compound	symmetry	functional	remark	result
LaRh on amorphous ZrO2 with 4.5 O/nm² between them	-	ML-r2SCAN	a learned potential made the glass	unrelaxed W$_{ad}$ 3.60 J/m^2
triclinic C$_{20}$H$_{24}$N$_4$O$_8$	#2	ML-HSE06	-	high-frequency dielectric constant ε$_∞$ 2.81